ML-r²SCAN predicts that Zr2Rh4Ni2Ag (I4/mmm) has an interband ε2 (2 eV) of 29.2.

ML-r²SCAN gives CsCo2S2 (I4/mmm) an interband ε2 (2 eV) of 5.44.

ML-r²SCAN predicts that AgGa3 (Pmm2) has an interband ε2 (2 eV) of 29.6.

ML-r²SCAN gives Nb6Zn7InPd7 (Fm-3m) an interband ε2 (2 eV) of 26.4.

ML-r²SCAN gives Pd4RhCu7 (P-3m1) an interband ε2 (2 eV) of 16.5.

ML-r²SCAN predicts that La6Cr5Hf (Immm) has an interband ε2 (2 eV) of 20.2.

ML-r²SCAN predicts that TiRhAgZn (I-4m2) has an interband ε2 (2 eV) of 23.6.

ML-r²SCAN+rVV10 predicts that Tb4GeSb5 (I4/m) has an interband ε2 (2 eV) of 12.8.

ML-r²SCAN predicts that MgRh (Cmcm) has an interband ε2 (2 eV) of 19.1.

ML-r²SCAN gives Ta2V3B12 (P4/mmm) an interband ε2 (2 eV) of 16.7.

ML-r²SCAN gives AlFe8Co3Si4 (P4/mmm) an interband ε2 (2 eV) of 23.3.

ML-r²SCAN predicts that Ba2Zn3Sn2W7 (P63mc) has an interband ε2 (2 eV) of 21.0.

ML-r²SCAN predicts that MgSi3 (I4/mmm) has an interband ε2 (2 eV) of 31.5.

ML-r²SCAN gives Ca2CrAuC (P4/mmm) an interband ε2 (2 eV) of 10.9.

ML-r²SCAN gives Ca2RhPdP2 (Pmc2_1) an interband ε2 (2 eV) of 14.4.

ML-r²SCAN gives Ba2Pt3InSn4 (P-4m2) an interband ε2 (2 eV) of 15.4.